crystal, symmetry, theory, estimated smallest valence-to-conduction band separation at the same k-point [eV]
O9 Rb1 Ta1 Y4, P2_1/m, ML-HSE06 hybrid DFT, 5.4
Ba1 Co1 I1 O6, P312, ML-r2SCAN meta-GGA, 2.1
K3La2ScS6, C2/m, ML-r²SCAN+rVV10, 2.9
Ag2 Hf1 Sc2 Se6, C2/m, ML-r²SCAN+rVV10, 1.5
B8 H6 N4 O2, P2_1/c, ML-r²SCAN+rVV10, 4.2
F6 Hf1 Zn1, R-3, ML-r2SCAN meta-GGA, 7.2
Ge3 O8 Sr2, C2/m, ML-GW (G0W0 from r²SCAN), 5.9
Cl1 I5 Rb2 Ru1, I4mm, ML-r²SCAN+rVV10, 0.4